According to ML-r2SCAN meta-GGA, amorphous La93Al7 oxide (remark: a learned potential made the glass) has a low-frequency dielectric constant of 25.9.
According to ML-r2SCAN meta-GGA, a neutral missing La atom in monoclinic CrLa₂Ba₄SiSbO₁₄ [C2/m] (La-rich growth conditions) has a ΔE_f of 11.17 eV.
At the ML-r2SCAN meta-GGA level, a (201̄) slab of triclinic Re₂V₂₂Al₆Si₃N₉ [P1̄] shows a work function Φ of 4.25 eV.
At the ML-r2SCAN meta-GGA level, monoclinic iron iridium sulfide FeIrS₄ [P2₁/c] shows a free-carrier plasma frequency of 1.93 eV.
At the ML-HSE06 + spin-orbit coupling level, the SiGe (Ge content 15.625%)/SiSn (Sn content 6.25%) interface, coherently strained to (001)-oriented Si₀.₆₈₇₅Ge₀.₃₁₂₅ (remark: this method failed a lab check) shows a barrier height for electrons going from the first layer to the second layer of 0.01 eV.
At the ML-r2SCAN meta-GGA level, Pd5B2 on N-terminated diamond(110) shows an interfacial energy σ of 5.07 J/m2.
At the ML-r2SCAN meta-GGA level, tetragonal ZnSr₃ON₂ [P4/mmm] shows an electron band mass of 1.02 m0.
At the ML-HSE06 hybrid DFT level, trigonal CsSbS₂O₈ [P3̄] shows a predicted VBM–CBM gap of 5.28 eV.
According to ML-r2SCAN meta-GGA, monoclinic scandium zirconium titanium nitride Sc₅ZrTi₂N₈ [C2/m] has a predicted VBM–CBM gap of 0.00 eV.
According to ML-r2SCAN meta-GGA, a solid solution of tellurium in copper at a temperature of 550 K has a ΔG_seg at grain boundaries of -0.95 eV.
According to ML-DD-RSH-CAM, Se-site As in trigonal GaSiSe₃ [P3̄1m] (remark: further charges may be stable) has a (0/+) CTL above the VBM of 0.67 eV.
According to ML-r2SCAN meta-GGA, Os in Au at 500 K has a ΔG_seg at grain boundaries of -0.10 eV.